# Neural-network predictions for real and hypothetical materials (not calculations)

Formula	Symmetry	System	Functional	VBM depth below vacuum [eV]
Li2BaMo2O8	P21/c	(102) surface	ML-DFT (r2SCAN)	7.21
CaS3O10	P21/c	(100) surface	ML-DFT (r2SCAN)	8.85